These calculated values have been blurred a little, so none is exact.

The energy change on moving from the main interface site to an interstitial site in the interior of Si<sub>0.5</sub>Ge<sub>0.5</sub> that approximate r2SCAN meta-GGA assigns to the Si<sub>0.5</sub>Ge<sub>0.5</sub>/Si(001) interface containing Br interstitials (1.69×10¹⁴ per cm²) (remark: the alloy is an ordered stand-in) is about 0.0 eV.
The short answer is that the approximate r²SCAN+rVV10 with HSE06 band edges conduction-band offset (SnSe minus Pr<sub>2</sub>O<sub>2</sub>S) for the SnSe(100) (Pnma)/trigonal Pr<sub>2</sub>O<sub>2</sub>S(0001) interface (remark: 4f levels left out) is about -1.63 eV.
Going by approximate HSE06 hybrid DFT, the E<sub>b</sub> for Fermi level at the conduction band minimum (positive if bound) for Be on Ga's site next to a vacancy of O in β-Ga2O3 (C2/m) should be about -0.1 eV.
The approximate r2SCAN meta-GGA prediction for the solute-vacancy binding energy (positive = attractive) of vacancy-mediated manganese diffusion on the copper sublattice in fcc copper (Fm-3m) is 0.12 eV.
Method: approximate r2SCAN meta-GGA; property: E<sub>rel</sub> (lowest found at r = 4.52 Å, q = +2, zero at the nearest pair); structure: Ge on Si's site next to Te on Si's site in diamond cubic Si (Fd-3m); value: about 0.31 eV.
For the In<sub>0.9375</sub>Ga<sub>0.0625</sub>As<sub>0.875</sub>P<sub>0.125</sub>–In<sub>0.4375</sub>Ga<sub>0.5625</sub>As<sub>0.75</sub>P<sub>0.25</sub> heterointerface on InP(001), approximate HSE06 with spin–orbit coupling gives the valence-band offset (In<sub>0.9375</sub>Ga<sub>0.0625</sub>As<sub>0.875</sub>P<sub>0.125</sub> minus In<sub>0.4375</sub>Ga<sub>0.5625</sub>As<sub>0.75</sub>P<sub>0.25</sub>) as about 0.22 eV.
The E(solute at interface) − E(solute in bulk In<sub>0.5</sub>Al<sub>0.5</sub>P) obtained with approximate r2SCAN meta-GGA for an interfacial Zn impurity occupying the Al, Ga or In site in the In<sub>0.5</sub>Al<sub>0.5</sub>P-on-In<sub>0.5</sub>Ga<sub>0.5</sub>P(001) heterostructure (0.78×10¹⁴ per cm²) is about -0.2 eV.
Approximate HSE06 hybrid DFT | a nearest-neighbor N<sub>i</sub>–N<sub>i</sub> pair in 4H-carborundum (remark: N_i can rearrange into a lower defect) | E<sub>b</sub> for neutral pair from neutral constituents (positive if bound) | 2.2 eV
Modelling C on O's site next to La on Hf's site in monoclinic HfO2 (P21/c) with approximate HSE06 hybrid DFT, one finds that the E<sub>b</sub> for neutral pair from neutral constituents (positive if bound) is 3.8 eV.
The approximate r2SCAN meta-GGA result for the (0/−) charge transition level above the VBM of a nearest-neighbor P<sub>In</sub>–Mg<sub>In</sub> pair in zinc-blende indium monophosphide (F-43m) is 1.36 eV.
As for a nearest-neighbor Si<sub>Zn</sub>–S<sub>O</sub> pair in wurtzite zinc monoxide, the E<sub>b</sub> for neutral pair from neutral constituents (positive if bound) with approximate HSE06 hybrid DFT comes out at -0.67 eV.
With the approximate r²SCAN+rVV10 functional, the work of separation for the rhombohedral Ti<sub>2</sub>O<sub>3</sub>(0001)/tetragonal BaSe<sub>3</sub>(100) interface (remark: this method failed a lab check: work of separation) works out to about 1.42 J/m².
System: vacancy-mediated cobalt diffusion on the titanium sublattice in rock-salt titanium(III) nitride (Fm-3m) (remark: The lowest form has the vacancy as far from the guest as the definition allows, so they may repel, and be kept together only by the definition); functional: approximate r2SCAN meta-GGA; 3D migration barrier: 3.18 eV.
What does approximate r2SCAN meta-GGA give for the (0/−) charge transition level above the VBM of a nearest-neighbor V<sub>Zr</sub>–F<sub>O</sub> pair in monoclinic hafnium zirconate (Pc, an ordered alloy) (remark: the host may rearrange around F_O–v_Zr(0); F_O–v_Zr can rearrange into a lower defect)? 1.18 eV.
Approximate r2SCAN meta-GGA predicts the metastable (−/2−) charge transition level above the VBM for Ge on Al's site in alpha-Al2O3 (R-3c) to be about 6.94 eV.
Within the approximate r²SCAN+rVV10 approximation, the work of separation for In(101) on IrO2(101) (rutile structure) (remark: this method failed its lab check) takes the value 2.2 J/m².
